Learned estimates of DFT results for known or invented materials (not simulated directly):

Within ML-r²SCAN+rVV10, CaGeSe$_2$ (P2$_1$/m) is found to have a G of 29.4 GPa.
HfP2Se7 (P2/m) was studied in ML-r²SCAN+rVV10, where its G equals 10.6 GPa.
RuIn2Sn (P42/mnm) was studied in ML-r2SCAN, where its G equals 45.5 GPa.
CuY$_5$Gd$_3$Cs$_7$Te$_{14}$Se$_2$ (R3) was studied in ML-r²SCAN+rVV10, where its G equals 18.0 GPa.
Sr$_3$O$_6$S (I4$_1$/amd) was studied in ML-r²SCAN+U, where its G equals 27.2 GPa.
Within ML-r²SCAN+U, CaMnNiF6 (P222) is found to have a G of 32.4 GPa.
Within ML-r2SCAN, YHf$_2$Ge$_2$ (C2/m) is found to have a G of 69 GPa.
Within ML-r2SCAN, AlRuGa5 (P4/mmm) is found to have a G of 31.4 GPa.